Estimated by a model fitted to DFT

formula & case & method & E_B (neutral) [eV] \\
\hline
diamond & complex of substitutional titanium on the carbon sublattice and a chromium atom at an interstitial site & ML-HSE06 & 2.33 \\